| crystal | symmetry | theory | ideal solar cell efficiency η (thickness L = 0.5 μm, direct absorption) [%] |
|---|---|---|---|
| hexagonal MnC2S2O6F6 | #186 | ML-r²SCAN+rVV10 shifted to the HSE06 gap | 0.1 |
| orthorhombic FeCdON | #29 | ML-r²SCAN shifted to the HSE06 gap | 16.8 |
| monoclinic P2OF8 | #13 | ML-r²SCAN+rVV10 shifted to the HSE06 gap | 0.0 |
| triclinic Re14H12O5 | #2 | ML-r²SCAN+rVV10 shifted to the HSE06 gap | 16.0 |
| monoclinic Mo12U3CaSr2O48 | #13 | ML-r²SCAN shifted to the HSE06 gap | 0.1 |
| monoclinic Rb2H6TeO10Se | #4 | ML-r²SCAN shifted to the HSE06 gap | 0.1 |
| LuTePb3Br7 | Cm | ML-r²SCAN+rVV10 shifted to the HSE06 gap | 4.7 |
| NdAlO3 | P-1 | ML-r²SCAN shifted to the HSE06 gap | 0.1 |
| LiRaCoH6 | F-43m | ML-r²SCAN shifted to the HSE06 gap | 0.0 |
| tetragonal AgAlNaRbF6 | #107 | ML-r²SCAN shifted to the HSE06 gap with spin–orbit coupling | 0.0 |
| monoclinic UCs2Cl5F | #8 | ML-r²SCAN+U shifted to the HSE06 gap | 0.2 |
| monoclinic AcCeK2S4 | #10 | ML-r²SCAN+rVV10 shifted to the HSE06 gap | 1.2 |
| rhombohedral TiTaP3O12 | #161 | ML-r²SCAN shifted to the HSE06 gap | 0.0 |
| monoclinic Ge16H9NO6 | #7 | ML-r²SCAN+rVV10 shifted to the HSE06 gap | 15.6 |
| monoclinic BiKCs2Br6 | #14 | ML-r²SCAN+rVV10 shifted to the HSE06 gap | 0.0 |
| CaCr2ZrO6 | R3 | ML-r²SCAN+U shifted to the HSE06 gap | 0.1 |
| triclinic rubidium dimolybdate | #2 | ML-r²SCAN shifted to the HSE06 gap | 0.0 |
| monoclinic ThAcN2I | #11 | ML-r²SCAN+rVV10 shifted to the HSE06 gap | 1.3 |
| Rb2ReH9 | P-62m | ML-r²SCAN shifted to the HSE06 gap | 0.0 |
| SrK2SO6 | P21/c | ML-r²SCAN shifted to the HSE06 gap | 0.0 |
| monoclinic NaBSe2O8 | #11 | ML-r²SCAN shifted to the HSE06 gap with spin–orbit coupling | 0.0 |
| C12H18BrNbO3 | P21 | ML-r²SCAN+rVV10 shifted to the HSE06 gap | 0.4 |
| triclinic Li3AlMo2O14V2 | #2 | ML-r²SCAN shifted to the HSE06 gap | 0.0 |
| tetragonal Li5SbTe | #109 | ML-r²SCAN+rVV10 shifted to the HSE06 gap | 6.5 |
| Na2BaGa2O2N2 | P42/m | ML-r²SCAN shifted to the HSE06 gap | 2.2 |
| rhombohedral Np3CeLi4S8 | #166 | ML-r²SCAN shifted to the HSE06 gap | 27.4 |
| orthorhombic CuBiSrS3 | #63 | ML-r²SCAN shifted to the HSE06 gap with spin–orbit coupling | 23.5 |
| monoclinic HfCu2S3 | #12 | ML-r²SCAN shifted to the HSE06 gap | 20.5 |
| monoclinic InCuKCl6 | #5 | ML-r²SCAN+rVV10 shifted to the HSE06 gap | 1.8 |
| NbTl2PO8 | P21 | ML-r²SCAN shifted to the HSE06 gap | 3.3 |
| LiAuF4 | C2/c | ML-r²SCAN+rVV10 shifted to the HSE06 gap | 0.0 |
| RbNpCl6 | C2/m | ML-r²SCAN+rVV10 shifted to the HSE06 gap | 5.8 |